Q: What does ML-DFT (r2SCAN) give for KNb2O4 in Pmmn?
A: The volume-specific absorption cross-section σ_abs/V of a small sphere in H₂O (400–700 nm) is 7.22 μm²/μm³.